Output of a DFT surrogate for real and hypothetical materials:

We ran ML-r2SCAN meta-GGA on YZn2PdPt4Al4 (space group I4/mmm, tetragonal) and found that its crystal binding energy relative to isolated atoms is 5.0 eV per atom. When HBrO3 (space group P2_1/c, monoclinic) is calculated with ML-r2SCAN+SOC, the linear spin-splitting coefficient for holes is 0.000 eV Å. When Y6Ag4OsF27 (space group P-1) is calculated with ML-r2SCAN meta-GGA, the highest zone-center longitudinal optical phonon frequency is 598 cm⁻¹. When K6PtRu2O12Br2 (0001) (space group P-3m1, trigonal) is calculated with ML-r2SCAN meta-GGA, the predicted E_gap at the surface is 0.9 eV. We ran ML-r2SCAN meta-GGA on CaMoMnSi2 (space group I-4m2, tetragonal) and found that its imaginary part of the interband dielectric function at 3 eV is 14. When BiNi2VO6 (space group R3, rhombohedral) is calculated with ML-r2SCAN meta-GGA, the largest thickness-shear coupling k² is 21 %. We ran ML-r2SCAN meta-GGA on Cu2Ga5Ir3 (space group C2/m) and found that its maximum local spin magnetic moment μ_spin within a sphere is 0.4 Bohr magnetons. When Ca3NiIn4 (space group P63/mmc) is calculated with ML-r2SCAN meta-GGA, the visible light transmission (VLT) through a 10 nm film is 25 %.